ML-LDA predicts that Sn6Fe6Tb(190) surface (Cmcm) has a workfunction of 4.51 eV.